Surrogate-model predictions

ML-predicted r2SCAN predicts that Cr on the Si site paired with a Si vacancy in CoSi2 (fluorite-type) has a migration barrier of 1.85 eV.
ML-estimated HSE06 gives C on Si's site next to Ge on C's site in 4H-SiC a binding energy (positive if they attract) (C_Si(0) + Ge_C(0) → C_Si–Ge_C(0)) of 1.46 eV.
surrogate HSE06 predicts that the nearest-neighbour pair of Al substituting for As and the Al monovacancy in zinc-blende AlAs (remark: shallow levels aren't counted) has a transition level above valence band (-2/-3) of 1.81 eV.
surrogate HSE06 gives phosphorus in place of one boron atom next to interstitial oxygen in bulk hexagonal BN a reaction energy gain for P_B(0) + O_i(-2) → P_B–O_i(-2) of 1.9 eV.
ML-predicted HSE06 predicts that the Ga_Al-P_O complex in rhombohedral LaAlO3 has a binding energy for Ga_Al(0) + P_O(+1) → Ga_Al–P_O(+1) of 0.23 eV.
ML-estimated HSE06 gives the Re-on-Hf substitution directly beside the Sc-on-Zr substitution in Hf0.5Zr0.5O2 in hafnia's polar orthorhombic form, with Hf and Zr in alternate (001) planes (remark: shallow levels aren't counted) a -1/-2 thermodynamic level (from VBM) of 4.71 eV.
estimated r2SCAN predicts that Zn on interstitial sites in the 0 charge state in ZrSiO4 (zircon-type) has a migration energy of 0.36 eV.
ML-estimated HSE06 gives K on B's site next to Sc on B's site in zinc-blende BAs (remark: shallow levels aren't counted) a 0/-1 level relative to the VBM of 1.08 eV.
ML-HSE06 predicts that P on O's site next to P on Si's site in α-quartz SiO2 has a stabilization energy of the pair in P_O(-1) + P_Si(+1) → P_O–P_Si(0) of 2.56 eV.
ML-estimated HSE06 predicts that the Sr-on-Ga substitution paired with a single Si atom replacing Ga at nearest-neighbour distance in InGaZnO4 in P2/m (an ordered alloy) has a binding energy for all-neutral constituents of 2.88 eV.
ML-r2SCAN predicts that vacancy-mediated As diffusion in C in Fd-3m (diamond-cubic, on C's site, paired with a vacancy of C, charge +1) has a kinetic barrier to long-range diffusion of 8.83 eV.
ML-predicted HSE06 gives Hf at a site normally held by Mo as a nearest neighbour of one Hf atom in place of a host Mo atom in bulk 2H-MoS2 a binding energy associated with Hf_Mo(-1) + Hf_Mo(-1) → Hf_Mo–Hf_Mo(-2) of 0.06 eV.
ML-HSE06 predicts that one Li atom in place of a host Zn atom with the Ba-on-Zn substitution as its nearest neighbour in zinc-blende ZnSe (remark: shallow levels aren't counted) has a transition level above valence band (0/-1) of 0.14 eV.
estimated HSE06 gives a Cl_N substitution paired with Te in place of one N atom in orthorhombic Si2N2O a binding energy (positive if they attract) (Cl_N(0) + Te_N(+1) → Cl_N–Te_N(+1)) of 0.48 eV.
ML-HSE06 predicts that the Ru_Si substitutional defect in the first coordination shell of a single Si vacancy in diamond cubic Si in Fd-3m has a binding energy associated with Ru_Si(+1) + v_Si(-1) → Ru_Si–v_Si(0) of 2.81 eV.
surrogate HSE06 gives Ga on Sb's site next to interstitial O in zinc-blende GaSb in F-43m (remark: shallow levels aren't counted) a transition level above valence band (0/-1) of 0.3 eV.
estimated HSE06 predicts that Mg on La's site next to interstitial K in A-La2O3 has an energy gain upon Mg_La(0) + K_i(+1) → Mg_La–K_i(+1) of 0.56 eV.
ML-predicted HSE06 predicts that the 1NN complex of the Al monovacancy with Li at a site normally held by Al in wurtzite AlN has a Fermi-level-dependent binding energy at mid-gap of -0.95 eV.
ML-predicted HSE06 gives Be on Hf's site next to In on Hf's site in monoclinic HfO2 a binding energy (positive if they attract) (between neutral defects) of 1.25 eV.
surrogate HSE06 gives a nearest-neighbor pair of a Co_i interstitial and Lu at a Ga site in wurtzite GaN a binding energy (positive if they attract) (Fermi level at mid-gap) of 0.24 eV.
ML-predicted r2SCAN predicts that interstitial Te atoms in charge state +6 in BeO (wurtzite) has a migration barrier of 4.47 eV.
surrogate HSE06 predicts that Ba at a site normally held by Mg next to substitutional P on the O site in rock-salt MgO has a binding energy of the +5 complex of 1.67 eV.
ML-estimated HSE06 gives the nearest-neighbour pair of Ca at a site normally held by Ga and Ag on the Ga sublattice in β-Ga2O3 in C2/m a binding energy (positive if they attract) (between neutral defects) of 0.62 eV.
estimated r2SCAN predicts that the N_P-V_P pair carrying total charge -2 in GaP (zinc-blende) has a migration barrier of 2.5 eV.
ML-estimated r2SCAN gives mobile interstitial Fe in charge state +2 in LiTaO3 in R3c (rhombohedral) a migration energy of 1.51 eV.
estimated HSE06 gives a complex of an aluminum atom occupying a silicon site and an extra, interstitial carbon atom in beta-Si3N4 (remark: shallow levels aren't counted) a -2/-3 level, VBM-referenced of 4.51 eV.
estimated r2SCAN predicts that interstitial Si atoms in the 0 charge state in Ge in Fd-3m (diamond-cubic) has a migration barrier of 0.67 eV.
ML-HSE06 predicts that the Zr_W substitutional defect immediately neighbouring interstitial Mn in bulk 2H-WSe2 has a defect-pair binding energy for Zr_W(-1) + Mn_i(+2) → Zr_W–Mn_i(+1) of 2.22 eV.
ML-predicted HSE06 gives a complex of an In vacancy and a K atom at an interstitial site in zinc-blende InP in F-43m an energy gain upon v_In(-2) + K_i(+1) → v_In–K_i(-1) of 1.19 eV.
surrogate HSE06 gives a Sc atom occupying an Y site next to interstitial Ni in bixbyite Y2O3 (remark: shallow levels aren't counted) an energy of the +2/+1 transition above the valence band top of 1.97 eV.
ML-estimated r2SCAN predicts that La_C bound to a nearest-neighbour C vacancy in TaC in Fm-3m (rock-salt) has a rate-limiting migration barrier of 5.89 eV.
ML-HSE06 predicts that a vacant Te site paired with one Mo atom in place of a host Zn atom at nearest-neighbour distance in zinc-blende ZnTe (remark: shallow levels aren't counted) has a transition level above valence band (0/-1) of 1.84 eV.